compound	space group	method	result
monoclinic scandium disilicate (010)/Al2Si2O7(010) [C2/m] interface, coincidence cell 2	-	ML-r²SCAN+rVV10 with HSE06 band edges	conduction band step from Al2Si2O7 to Sc2Si2O7 -0.99 eV
W2IrPt	P4/mmm	ML-r2SCAN meta-GGA	plasmonic FOM (−Re ε/Im ε) at 633 nm 0.02
CaIn2Ga2O7	P21	ML-r2SCAN meta-GGA	modulus of elasticity in tension 135 GPa
triclinic LaYTi2F12	P-1, No. 2	ML-r²SCAN+U	electron effective mass along c 16.8 m0
triclinic Gd4B8As3C	P1, No. 1	ML-r2SCAN meta-GGA	crystallographic density Dx 7.03 g/cm³
Ca2In(PO4)(P2O7)	P21/c	ML-r²SCAN+SOC	spin-splitting parameter α of the conduction band 0.0000 eV Å
rhombohedral Pt3Tl2S2	R-3m, No. 166	ML-r2SCAN meta-GGA	reflectance (λ = 650 nm) 44.9 %
tetragonal La8Ge5Si	I-4, No. 82	ML-r2SCAN meta-GGA	C12 28 GPa